Machine-learning estimates, not calculations

compound	method	remark	ideal work of separation [J m-2]
Co2B(110)/Nb3Ge(111)	surrogate r²SCAN+rVV10	-	5.54
LaMg(110)/Ta2C(0001)	surrogate r²SCAN+rVV10	-	2.91
Fm-3m HoS(100) on Fm-3m K2Se(111)	surrogate r²SCAN+rVV10	this method failed a lab check: work of separation	0.41
R-3 Ba2BiSbO6(11-20) on I4/m Ba2CaWO6(112)	surrogate r²SCAN+rVV10	-	2.27
DyCl3(021)/NaLuS2(0001)	surrogate r²SCAN+rVV10	-	0.39
film of Sb(0001) on HfC(001) (rock salt type)	surrogate r²SCAN+rVV10	this method has passed no lab check, and failed one on pairs that react	0.79
TaN(10-10) (P-62m)/LiAlGe(110)	surrogate r²SCAN+rVV10	this method failed a lab check: work of separation	2.29
Mo2N(001)/ThOTe(001)	surrogate r²SCAN+rVV10	this method failed a lab check: work of separation	1.09